Surrogate-model predictions

Be(0001)/Mo-terminated A15-structured Mo$_{3}$Si(001)
functional: ML-estimated r2SCAN+rVV10
remark: this method has passed no lab check, and failed one on pairs that react
separation work: 3.26 J/m²